{"formula": "monoclinic TeV2Se4S2", "sg": "C2/m, no. 12", "xc": "ML-r²SCAN+rVV10", "elastic tensor component C44 [GPa]": 20.8}
{"formula": "tetragonal Ni4MnV2Sb4", "sg": "I-42m, no. 121", "xc": "ML-r2SCAN", "predicted fundamental gap including spin–orbit effects [eV]": 0.01}